Estimates for ideal, clean interfaces

Pm-3m HoTl(111) on R-3m Pt2Te3(0001)
functional: ML-estimated r2SCAN+rVV10
work of separation per unit area: 1.59 J/m^2

B2 TbZn (111) covered by hexagonal Tc (0001)
functional: ML-estimated r2SCAN+rVV10
work of separation per unit area: 3.6 J/m^2

Fm-3m Fe3Si(111) on Fd-3m Ge(111)
functional: ML-estimated r2SCAN+rVV10
remark: this method failed a lab check: work of separation
work of separation per unit area: 3.18 J/m^2

orthorhombic ThS2 (100) covered by tetragonal Ta2Si (211)
functional: ML-estimated r2SCAN+rVV10
remark: this method failed a lab check: work of separation
work of separation per unit area: 1.83 J/m^2

rhombohedral B13C2 (01-12) covered by cubic Ca (111)
functional: ML-estimated r2SCAN+rVV10
work of separation per unit area: 3.02 J/m^2

Al (111) deposited on C (111) (diamond structure)
functional: ML-estimated r2SCAN+rVV10
remark: this method failed its lab check
interface separation energy: 0.78 J/m^2

NaCl-type TmN (100) covered by hexagonal BaAg5 (10-10)
functional: ML-estimated r2SCAN+rVV10
remark: this method failed a lab check: work of separation
work of separation per unit area: 1.01 J/m^2

P4/mbm V3B2(201) on P4mm PbTiO3(100)
functional: ML-estimated r2SCAN+rVV10
remark: this method failed a lab check: work of separation
work of separation per unit area: 2.41 J/m^2

tetragonal BaNb4O6 (100) covered by monoclinic CuAl (11-2)
functional: ML-estimated r2SCAN+rVV10
work of separation per unit area: 2.23 J/m^2

Pm-3n V3Sb(100) on Pm-3m Sc3InN(100)
functional: ML-estimated r2SCAN+rVV10
work of separation per unit area: 2.8 J/m^2

trigonal AlPO4 (10-10) covered by fcc Cu (110)
functional: ML-estimated r2SCAN+rVV10
remark: this method failed a lab check: work of separation
work of separation per unit area: 0.65 J/m^2

cubic SrMg (110) covered by tetragonal ZrH2 (101)
functional: ML-estimated r2SCAN+rVV10
work of separation per unit area: 1.4 J/m^2

hexagonal ScB2 (11-20) covered by pyrite-type PdAs2 (110)
functional: ML-estimated r2SCAN+rVV10
work of separation per unit area: 2.37 J/m^2

stannite-type Cu2CdGeTe4 (103) covered by hexagonal Ti2AlC (0001)
functional: ML-estimated r2SCAN+rVV10
remark: this method failed a lab check: work of separation
work of separation per unit area: 3.21 J/m^2

monoclinic Ta2Se3 (10-1) covered by tetragonal Hf2Si (001)
functional: ML-estimated r2SCAN+rVV10
work of separation per unit area: 2.2 J/m^2

Ce (001) deposited on C-terminated Ti3AlC (111) (antiperovskite type)
functional: ML-estimated r2SCAN+rVV10
remark: this method has passed no lab check, and failed one on pairs that react
interface separation energy: 3.44 J/m^2